Estimates for ideal, clean interfaces

We ran ML-predicted r2SCAN+rVV10 on SrHg(100) [Pm-3m] deposited on BeS(100) [F-43m] (remark: this method failed a lab check: work of separation) and found that its work of separation is 1.44 J/m2.
We ran ML-predicted r2SCAN+rVV10 on MoN(10-11) [P6_3mc] deposited on TaO2(101) [P4_2/mnm] and found that its work of separation is 2.78 J/m2.
We ran ML-predicted r2SCAN+rVV10 on BaAg2(112) [Imma] deposited on BaBiO3(111) [C2/m] (remark: this method failed a lab check: work of separation) and found that its work of separation is 2.01 J/m2.
We ran ML-predicted r2SCAN+rVV10 on P213 PtAl(100) on Fm-3m Ir(110) and found that its work of separation is 3.89 J/m2.
When Pd2B(110) [Pnnm] deposited on LaBi(100) [Fm-3m] is calculated with ML-predicted r2SCAN+rVV10, the work of separation is 1.65 J/m2.
We ran ML-predicted r2SCAN+rVV10 on Er(10-11) [P6_3/mmc] deposited on Th2N2Te(101) [I4/mmm] (remark: this method failed a lab check: work of separation) and found that its work of separation is 1.74 J/m2.
When Ti6Ge5(011) [Ibam] deposited on TiSi2(111) [Fddd] is calculated with ML-predicted r2SCAN+rVV10, the work of separation is 3.07 J/m2.
When Fm-3m Co2MnSi(111) on P4/mmm MnAl(001) is calculated with ML-predicted r2SCAN+rVV10, the work of separation is 4.58 J/m2.
When Cmc21 ZrGeTe4(010) on P-3m1 Mg3Sb2(0001) is calculated with ML-predicted r2SCAN+rVV10, the work of separation is 0.39 J/m2.
When ScGe(001) [Cmcm] deposited on TiSi(210) [Pnma] is calculated with ML-predicted r2SCAN+rVV10, the work of separation is 2.04 J/m2.
When the Sr-ended SrHfO3(010) (orthorhombic perovskite structure)–Ba(110) interface is calculated with ML-predicted r2SCAN+rVV10 (remark: this method failed a lab check: a work of adhesion's change between two substrates), the work of separation is 0.81 J/m2.
We ran ML-predicted r2SCAN+rVV10 on Pm-3n Mo3Ga(110) on Fm-3m Rb2PtCl6(110) (remark: this method failed a lab check: work of separation) and found that its work of separation is 1.94 J/m2.
When PdSb2(111) [Pa-3] deposited on Hf2S(0001) [P6_3/mmc] is calculated with ML-predicted r2SCAN+rVV10, the work of separation is 3.44 J/m2.
We ran ML-predicted r2SCAN+rVV10 on FeB(110) [Pnma] deposited on Mg(10-10) [P6_3/mmc] and found that its work of separation is 1.69 J/m2.
When R-3m KErTe2(0001) on Pnma SrCaSn(001) is calculated with ML-predicted r2SCAN+rVV10, the work of separation is 0.58 J/m2.
When Pm-3m TiRu(111) on P63/mmc NiSb(10-11) is calculated with ML-predicted r2SCAN+rVV10, the work of separation is 3.86 J/m2.